Estimated by a model fitted to DFT

Compound  Functional  Remark  Result
PtGe (001) with a TaO2 (101) overlayer  ML-predicted r²SCAN+rVV10  -  ideal work of separation (W_sep) 1.5 J m-2
P63/mmc Be(10-11) on R3m InSe(0001)  ML-predicted r²SCAN+rVV10  this method failed a lab check: work of separation  ideal work of separation (W_sep) 0.3 J m-2
P63/mmc Ti2GaC(0001) on P-31m PbSb2O6(11-20)  ML-predicted r²SCAN+rVV10  this method failed a lab check: work of separation  ideal work of separation (W_sep) 5.1 J m-2
Pt (001)/Mo2N (001) (anti-anatase structure)  ML-predicted r²SCAN+rVV10  this method has passed no lab check, and failed one on pairs that react  separation work 4.2 J m-2